Learned estimates of DFT results for known or invented materials (not first-principles results).

When LiZn (111) [Fd$\bar{3}$m] on a Cu (100) [Fm$\bar{3}$m] substrate, fit 3 is calculated with ML-r2SCAN+rVV10 (remark: this method failed a lab check), the work of interfacial separation is 2.09 J m⁻².
We ran ML-r2SCAN+rVV10 on Hf$_3$Ge$_2$ (110) [P4/mbm] on a CdCl$_2$ (0001) [R$\bar{3}$m] substrate (remark: this method failed a lab check) and found that its work of interfacial separation is 1.25 J m⁻².
When Immm Na2PtO2(001) on P4/nmm AgLaOS(102) is calculated with ML-r2SCAN+rVV10 (remark: this method failed a lab check), the work of interfacial separation is 0.92 J m⁻².
We ran ML-r2SCAN+rVV10 on I41md NbP(001) on F-43m BN(100) (remark: this method failed a lab check) and found that its work of interfacial separation is 4.31 J m⁻².
We ran ML-r2SCAN+rVV10 on V$_3$Si (100) [Pm$\bar{3}$n] on an AuBr (001) [P4$_2$/ncm] substrate, fit 2 (remark: this method failed a lab check) and found that its work of interfacial separation is 2.05 J m⁻².
When HfB$_2$ (10$\bar{1}$1) [P6/mmm] on an InN (11$\bar{2}$0) [P6$_3$mc] substrate is calculated with ML-r2SCAN+rVV10 (remark: this method failed a lab check), the work of interfacial separation is 2.68 J m⁻².
We ran ML-r2SCAN+rVV10 on CuMnAs (100) [P4/nmm] on a BaAl$_2$O$_4$ (10$\bar{1}$0) [P6$_3$22] substrate, fit 2 (remark: this method failed a lab check) and found that its work of interfacial separation is 1.44 J m⁻².
We ran ML-r2SCAN+rVV10 on Cu (100) [Fm$\bar{3}$m] on an AgGaSe$_2$ (101) [I$\bar{4}$2d] substrate (remark: this method failed a lab check) and found that its work of interfacial separation is 1.48 J m⁻².
We ran ML-r2SCAN+rVV10 on Cu$_3$Al (100) [Pmmn] on a Ba$_2$ZrS$_4$ (001) [I4/mmm] substrate (remark: this method failed a lab check) and found that its work of interfacial separation is 0.99 J m⁻².
When MoP (10$\bar{1}$1) [P$\bar{6}$m2] on a Ge (100) [Fd$\bar{3}$m] substrate is calculated with ML-r2SCAN+rVV10 (remark: this method failed a lab check), the work of interfacial separation is 2.41 J m⁻².
We ran ML-r2SCAN+rVV10 on Pd$_{13}$Te$_3$ (110) [Fd$\bar{3}$m] on a Sb$_2$S$_3$ (100) [Pnma] substrate (remark: this method failed a lab check) and found that its work of interfacial separation is 1.31 J m⁻².
When Sr$_2$B$_2$O$_5$ (100) [P2$_1$/c] on a CuInSe$_2$ (110) [I$\bar{4}$2d] substrate is calculated with ML-r2SCAN+rVV10 (remark: this method failed a lab check), the work of interfacial separation is 0.85 J m⁻².
We ran ML-r2SCAN+rVV10 on Cu$_2$CdSnTe$_4$ (001) [I$\bar{4}$2m] on a KDyS$_2$ (10$\bar{1}$4) [R$\bar{3}$m] substrate (remark: this method failed a lab check) and found that its work of interfacial separation is 0.52 J m⁻².
We ran ML-r2SCAN+rVV10 on P6/mmm LaZn5(0001) on F-43m AlAs(110) (remark: this method failed a lab check) and found that its work of interfacial separation is 1.47 J m⁻².
We ran ML-r2SCAN+rVV10 on HfTe$_2$ (0001) [P$\bar{3}$m1] on a HgCdTe$_2$ (100) [P$\bar{4}$m2] [zincblende (110)] substrate (remark: this method failed a lab check) and found that its work of interfacial separation is 0.19 J m⁻².
When SrF$_2$ (110) [Fm$\bar{3}$m] on a BN (110) [F$\bar{4}$3m] substrate is calculated with ML-r2SCAN+rVV10 (remark: this method failed a lab check), the work of interfacial separation is 0.85 J m⁻².
We ran ML-r2SCAN+rVV10 on Pd (111) [Fm$\bar{3}$m] on a Sc$_2$C (0001) [P$\bar{3}$m1] substrate, fit 2 (remark: this method failed a lab check) and found that its work of interfacial separation is 4.68 J m⁻².
When Li (111) [Im$\bar{3}$m] on an ErAs (100) [Fm$\bar{3}$m] substrate is calculated with ML-r2SCAN+rVV10 (remark: this method failed a lab check), the work of interfacial separation is 1.16 J m⁻².
We ran ML-r2SCAN+rVV10 on BeO (0001)A [P6$_3$mc] on a HfSiO$_4$ (100) [I4$_1$/amd] substrate (remark: this method failed a lab check) and found that its work of interfacial separation is 1.93 J m⁻².
When Zr$_5$Te$_6$ (11$\bar{2}$0) [P$\bar{3}$m1] on a NaF (100) [Fm$\bar{3}$m] substrate is calculated with ML-r2SCAN+rVV10 (remark: this method failed a lab check), the work of interfacial separation is 0.48 J m⁻².
When C (111) [Fd$\bar{3}$m] on a GdInO$_3$ (10$\bar{1}$0) [P6$_3$cm] substrate is calculated with ML-r2SCAN+rVV10 (remark: this method failed a lab check), the work of interfacial separation is 2.30 J m⁻².
When CrI$_3$ (0001) [R$\bar{3}$] on a GaS (0001) [P6$_3$/mmc] substrate is calculated with ML-r2SCAN+rVV10 (remark: this method failed a lab check), the work of interfacial separation is 0.21 J m⁻².
When BaNbO$_3$ (110) [Pm$\bar{3}$m] on a MgTe (10$\bar{1}$0) [P6$_3$mc] substrate is calculated with ML-r2SCAN+rVV10 (remark: this method failed a lab check), the work of interfacial separation is 0.92 J m⁻².
We ran ML-r2SCAN+rVV10 on C2/m Pt3Si(10-1) on R-3m AgScO2(0001) (remark: this method failed a lab check) and found that its work of interfacial separation is 2.10 J m⁻².
We ran ML-r2SCAN+rVV10 on Pd$_7$Se$_4$ (010) [P2$_1$2$_1$2] on a GaAs (110) [F$\bar{4}$3m] substrate (remark: this method failed a lab check) and found that its work of interfacial separation is 1.50 J m⁻².
When Fm-3m SrF2(110) on Fm-3m CdO(100) is calculated with ML-r2SCAN+rVV10 (remark: this method failed a lab check), the work of interfacial separation is 0.66 J m⁻².
When MgF$_2$ (100) [P4$_2$/mnm] on a MoO$_2$ (100) [P4$_2$/mnm] substrate, fit 2 is calculated with ML-r2SCAN+rVV10 (remark: this method failed a lab check), the work of interfacial separation is 1.87 J m⁻².
When BaTiO$_3$ (010) [Amm2] on a Ba$_3$As$_2$O$_8$ (01$\bar{1}$2) [R$\bar{3}$m] substrate, fit 2 is calculated with ML-r2SCAN+rVV10 (remark: this method failed a lab check), the work of interfacial separation is 1.13 J m⁻².
When La$_2$O$_3$ (0001) [P$\bar{3}$m1] on a ZnSe (100) [F$\bar{4}$3m] substrate is calculated with ML-r2SCAN+rVV10 (remark: this method failed a lab check), the work of interfacial separation is 0.89 J m⁻².
When Rb$_2$PtS$_2$ (001) [Immm] on a Te (10$\bar{1}$0) [P3$_1$21] substrate is calculated with ML-r2SCAN+rVV10 (remark: this method failed a lab check), the work of interfacial separation is 0.42 J m⁻².
We ran ML-r2SCAN+rVV10 on NaBr (100) [Fm$\bar{3}$m] on a Zn$_2$SnO$_4$ (101) [Imma] [spinel (111)] substrate (remark: this method failed a lab check) and found that its work of interfacial separation is 0.77 J m⁻².
We ran ML-r2SCAN+rVV10 on P63/mmc Ru(0001) on Cmcm CaAg(111) (remark: this method failed a lab check) and found that its work of interfacial separation is 2.72 J m⁻².